Machine-learning estimates, not calculations

ML-estimated DFT-r2SCAN run on O₄SiZr (I4₁/amd), interstitial vanadium diffusion, zircon-type, charge state +3 finished: migration barrier = 0.62 eV
ML-predicted DFT-HSE06 run on A-type La₂O₃, vacancy–lutetium complex (VO–LuLa) (remark: shallow levels aren't counted) finished: (2+/+) defect level above the top of the valence band = 3.88 eV
ML-predicted DFT-HSE06 run on o-HfO₂ (Pca2₁), carbon–sodium complex (Cᵢ–Na(Hf)) finished: E_b for Na(Hf) (q = -3) + Cᵢ (q = -2) -> (Na(Hf)-Cᵢ) (q = -5) (positive = bound) = -0.52 eV
estimated DFT-HSE06 run on β-Ga₂O₃, chlorine–carbon complex (Clᵢ–C(O)) (remark: shallow levels aren't counted) finished: (5+/3+) defect level above the top of the valence band = 1.4 eV